| formula | theory | remark | result |
|---|---|---|---|
| amorphous Si49Ti29Al22 oxide | ML-HSE06 | a learned potential made the glass | predicted gap with tail states 4.44 eV |
| melt-quenched amorphous As4Ga36S14Te46 | ML-HSE06 | a learned potential made the glass | predicted gap without tail states 1.79 eV |
| melt-quenched amorphous La2O3-SiO2-Al2O3 (43.8 mol% SiO2 and 9.4 mol% Al2O3, balance La2O3) | ML-r²SCAN | a learned potential made the glass | predicted gap with tail states 4.34 eV |
| melt-quenched amorphous As13Ge17S46Si24 | ML-r2SCAN+D3 | a learned potential made the glass | predicted gap without tail states 1.94 eV |